Sr₃LaBe₃H₁₅ in P2₁ by ML-DFT (r2SCAN) → total (electronic + ionic) dielectric constant 11.3
Ba₂Zn₄Fe₄Cu₉ (10-17) in R-3m by ML-DFT (r2SCAN) → γ_surf 1.07 J m-2
VMgO₃ in C2/c by ML-r²SCAN+U and HSE06 → total (electronic + ionic) dielectric constant 16.2
AgGaGeS4 in I-4 by ML-DFT (r2SCAN) → electronic dielectric constant 5.81